# Properties predicted by machine learning for known or invented materials (not calculations)

Formula & Space group & Theory & r2SCAN-calculated gap in the absence of spin-orbit effects [eV] \\
\hline
RbGeClF$_{2}$ & P2$_{1}$/m & ML-r²SCAN & 4.07 \\
C14H12F2P4S2 & P-1 & ML-r²SCAN & 3.02 \\
BaLaBi$_{2}$S$_{6}$ (barium lanthanum bismuth sulfide) & P2$_{1}$/c & ML-r²SCAN & 1.09 \\
RbUTaO$_{6}$ (rubidium uranium tantalum oxide) & Imma & ML-r²SCAN & 2.07 \\